# Estimates from a network trained on simulations for real and hypothetical materials (not simulated directly)

[ML-r²SCAN] orthorhombic InZrCu6 (Pmm2, #25): estimated electronic band gap = 0.0 eV
[ML-r²SCAN] tetragonal Ba2SrLa3N6 (P4/nmm, #129): ħω_p = 2.1 eV
[ML-r2SCAN+rVV10] (111) orthorhombic BiRh3Zn2 surface (Cmcm, #63): work function = 4.4 eV
[ML-r²SCAN] tetragonal NaY4GaS4 (I4/m, #87), Ga and Y on each other's sites, charge: 0: E_f (close antisite pair) = 4.6 eV
[ML-r2SCAN with hybrid band edges] a-Hf0.7Nb0.3O1.56N0.39 on GaN (remark: a learned potential made the glass; this method failed a lab check): electron tunneling barrier = 0.7 eV
[ML-r²SCAN] rhombohedral Ge2Mo2N5 (R3m, #160), neutral v_N center, N-rich: defect formation energy = 1.6 eV
[ML-r2SCAN+rVV10 with HSE06 band edges] monolayer WSi2N4 on AuIn2(111) (remark: this method failed a lab check): n-type Schottky barrier = 0.9 eV
[ML-r2SCAN+rVV10] cubic Ir(111) on a rhombohedral YOF(0001) substrate (remark: this method failed a lab check): work of separation per unit area = 0.5 J/m2